Machine-learning estimates, not calculations

surrogate r2SCAN+rVV10 gives the Al₃Sc (111)/Ca-terminated calcium titanate (010) (orthorhombic perovskite type) interface (remark: this method failed a lab check: a work of adhesion's change between two substrates) an interface separation energy of 1.1 J/m2.

surrogate r2SCAN+rVV10 gives cubic nickel monoaluminide (110) deposited on rhombohedral nickel(II) sulfide (022̄1) a work of separation per unit area of 1.8 J/m2.

surrogate r2SCAN+rVV10 gives cubic LuPd (100) deposited on tetragonal tungsten trioxide (001) (remark: this method failed a lab check: work of separation) a work of separation per unit area of 2.6 J/m2.

surrogate r2SCAN+rVV10 predicts that orthorhombic lanthanum gallate (001) deposited on cubic cadmium selenide (110) has a work of separation per unit area of 0.7 J/m2.

surrogate r2SCAN+rVV10 predicts that the aluminum (111)/Sn-terminated titanium tin carbide (0001) (211 MAX type) interface (remark: this method has passed no lab check, and failed one on pairs that react) has an interface separation energy of 1.7 J/m2.

surrogate r2SCAN+rVV10 gives monoclinic CuAl (112̄) deposited on body-centered cubic sodium (100) a work of separation per unit area of 1.1 J/m2.

surrogate r2SCAN+rVV10 gives Pnma TiB(001) on P4/mmm FePt(001) a work of separation per unit area of 5.1 J/m2.

surrogate r2SCAN+rVV10 gives tetragonal barium calcium tungstate (110) deposited on cubic lanthanum phosphide (100) a work of separation per unit area of 1.5 J/m2.

surrogate r2SCAN+rVV10 predicts that Pm-3m TaIr3(111) on Pm-3m CsPbF3(110) (remark: this method failed a lab check: work of separation) has a work of separation per unit area of 1.2 J/m2.

surrogate r2SCAN+rVV10 predicts that cubic LaCd (100) deposited on orthorhombic calcium titanate (001) (remark: this method failed a lab check: work of separation) has a work of separation per unit area of 1.7 J/m2.

surrogate r2SCAN+rVV10 predicts that tetragonal copper zinc germanium sulfide (110) deposited on cubic pyrochlore calcium pyrotantalate (110) has a work of separation per unit area of 0.6 J/m2.

surrogate r2SCAN+rVV10 gives tetragonal BaNb₄O₆ (001) deposited on cubic silver bromide (100) (remark: this method failed a lab check: work of separation) a work of separation per unit area of 1 J/m2.

surrogate r2SCAN+rVV10 predicts that orthorhombic gadolinium scandate (100) deposited on cubic lanthanum oxide (110) has a work of separation per unit area of 1.5 J/m2.

surrogate r2SCAN+rVV10 predicts that hexagonal SrAg₅ (0001) deposited on monoclinic ScAl₃N₄ (010) [wurtzite (11-20)] (remark: this method failed a lab check: work of separation) has a work of separation per unit area of 1.2 J/m2.

surrogate r2SCAN+rVV10 gives body-centered cubic sodium (100) deposited on tetragonal tungsten monoboride (001) a work of separation per unit area of 1.4 J/m2.

surrogate r2SCAN+rVV10 predicts that tetragonal dizirconium silicide (001) deposited on cubic BaNbO₃ (100) has a work of separation per unit area of 3 J/m2.